Estimates from a network trained on simulations for materials that may not exist (not first-principles results):

Q: What does ML-r2SCAN+U give for CaTi4O8 (F-43m, no. 216)?
A: The shear modulus is 42.9 GPa.

Q: What does ML-r2SCAN with HSE06's shift give for amorphous phosphorus silicon niobium oxide (P0.65Si0.31Nb0.04O2.345) (remark: a learned potential made the glass; this method failed a lab check)?
A: The predicted Tauc gap is 5.08 eV.

Q: What does ML-r²SCAN give for Ca4SiGa2N6 (Fddd)?
A: The conduction-band effective mass is 0.36 m0.

Q: What does ML-r²SCAN give for Y in W at 650 K?
A: The ΔG_seg (bulk → GB) is -1.87 eV.